At the ML-DFT (r2SCAN) level, C5H8O3 (C2/c) shows a mean linear thermal expansion at 300 K of 25 ppm/K.

At the ML-DFT (r2SCAN) level, trigonal Zn₃InGaO₆ (No. 147) shows a mean linear thermal expansion at 300 K of 5 ppm/K.